Properties predicted by machine learning for materials that may not exist (not simulated directly)

Within ML-HSE, TaGe10O20 (space group P-1) is found to have an estimated VBM–CBM gap of 1.2 eV. Within ML-HSE, ZrIn2S3 (space group P63/mmc) is found to have an estimated VBM–CBM gap of 0.1 eV. Within ML-HSE, Ga2K2Sb2O7 (space group P-3m1) is found to have an estimated VBM–CBM gap of 4.6 eV. Within ML-HSE, IrAgRbF6 (space group C2) is found to have an estimated VBM–CBM gap of 2.0 eV. EuKPO4 (space group Pnma) was studied in ML-HSE, where its estimated VBM–CBM gap equals 3.2 eV. Within ML-HSE, Pd2Ni (space group Cm) is found to have an estimated VBM–CBM gap of 0.0 eV. Co(VTe)2(PTe4)2·4H2O (space group I4/m) was studied in ML-HSE, where its estimated VBM–CBM gap equals 1.1 eV. NdBiSe (space group P4/nmm) was studied in ML-HSE (remark: 4f levels left out), where its estimated VBM–CBM gap equals 0.0 eV. Within ML-HSE, BaMgSnO4 (space group C2/c) is found to have an estimated VBM–CBM gap of 4.3 eV. Within ML-HSE, Ti33Pr3La5S14 (space group R-3m) (remark: 4f levels left out) is found to have an estimated VBM–CBM gap of 0.0 eV. Pt3UPdK (space group Cmcm) was studied in ML-HSE, where its estimated VBM–CBM gap equals 0.0 eV. Within ML-HSE, CdSr2SbP (space group Cmc21) is found to have an estimated VBM–CBM gap of 1.1 eV.